YNiGa3Al (P-3m1) by ML-r²SCAN => interband ε2 (3 eV) 18.8
ScGa5 (I4/mcm) by ML-r²SCAN => interband ε2 (3 eV) 20.6
Fe2Co2NiRhAu2 (P-4m2) by ML-r²SCAN => interband ε2 (3 eV) 14.0
Zr6PdC4 (Cmcm) by ML-r²SCAN => interband ε2 (3 eV) 12.5